# Neural-network predictions for materials that may not exist

| compound | theory | interfacial distance [Å] |
|---|---|---|
| Pt (111)–FeB-type TiSi (110) interface | ML-r2SCAN+rVV10 | 1.49 |